ML-r2SCAN+rVV10 predicts that Lu2WO6(001) (P2/c) covered by Nb3Te4(10-10) (P63/m) (remark: this method failed a lab check) has a work of separation (WoS) of 1.40 J/m2.

ML-r2SCAN gives BaGaO2(OH) [P21/c] an estimated band gap of 4.21 eV.

ML-r2SCAN+rVV10 predicts that TiAl(101) in contact with ZrC(001) (remark: this method failed a lab check) has an interfacial cleavage energy of 2.63 J/m2.

ML-r2SCAN gives the Ag–Cr antisite pair in AgCr2Te4 [Fd-3m] (charge: 0) a formation energy of a close antisite pair of 1.31 eV.

ML-RPBE predicts that a (100)-oriented TaCoRhIr surface [Pmmm] has a H adsorption energy (RPBE) of -0.62 eV.

ML-r2SCAN predicts that a-HfO2 with a Cd3Ni metal gate (remark: a learned potential made the glass; this method failed a lab check) has an effective metal work function of 3.82 eV.

ML-HSE06 + SOC predicts that Al0.375Ga0.625As0.4375P0.5625/CdSe, coherently strained to (110)-oriented In0.277Al0.723As (remark: this method failed a lab check) has a hole barrier from Al0.375Ga0.625As0.4375P0.5625 into CdSe of 0.34 eV.

ML-r2SCAN with HSE06 band edges gives the AlGaN2(0001)/ScRe2 interface (remark: this method failed a lab check) an E_c − E_F at the interface of 0.96 eV.

ML-r2SCAN gives amorphous Si90Y5Zn5 oxynitride with 5% N (remark: a learned potential made the glass) a static dielectric constant ε_0 of 4.75.

ML-r2SCAN gives La2BaO4 [Pbcm] an estimated band gap of 3.60 eV.

ML-r2SCAN gives Ca2AuGe3 [Fmmm] a heat of formation of -0.68 eV atom⁻¹.

ML-r2SCAN gives a-HfSiO4 with an Al3Pd metal gate (remark: a learned potential made the glass) an unrelaxed work of separation of 1.15 J/m2.